Crystal, Symmetry, Theory, Wavelength of the reflectance dip [nm]
Co2PoPtN, #123, ML-r2SCAN, 500
BaYSi3, I4mm, ML-r2SCAN, 475
Y5Pt4Ga, P63/mmc, ML-r2SCAN, 408
Sr-Pd-Au-Sn compound SrPdAuSn, #160, ML-r2SCAN, 424
Zr4Ti6Re2W3Au3, #25, ML-r2SCAN, 461
La-Ir-Ag compound La3Ir2Ag4, #166, ML-r2SCAN, 536
Y-Mg-Cu compound Y3MgCu4, #166, ML-r2SCAN, 430
calcium aluminum tin germanide Ca2Al3SnGe4, #115, ML-r2SCAN, 661
Y-Au-Zn compound Y3AuZn2, #123, ML-r2SCAN, 429
zirconium arsenide Zr2As, #139, ML-r²SCAN+rVV10, 420
Ta-Co-Zn compound TaCo2Zn, #123, ML-r2SCAN, 507
La2BaCSb, #26, ML-r2SCAN, 598
Ti-Rh-Pt compound TiRh4Pt4, #8, ML-r2SCAN, 505
LaRhAl3, Pnma, ML-r2SCAN, 559
Y-Mg-Rh compound Y4MgRh5, #123, ML-r2SCAN, 425
holmium nickel germanide HoNiGe2, #63, ML-r2SCAN, 515